# Output of a DFT surrogate for possibly hypothetical materials (not simulated directly)

Calculations on Eu4OI6 (space group P63mc) with ML-r2SCAN+rVV10 yield an electron effective mass m* of 0.91 m0.